Neural-network predictions for real and hypothetical materials:

Crystal, Theory, Rigid work of separation [J/m^2]
Os (0001)/monolayer InSe, ML-r2SCAN+rVV10, 2.15
IrO2 (110)/monolayer ZrS3, ML-r2SCAN+rVV10, 0.80